Learned estimates of DFT results for known or invented materials (not simulated directly)

With ML-r2SCAN+rVV10, we obtain for CuAl2S3I in Cm an electron DOS mass m_de of 0.52 m0.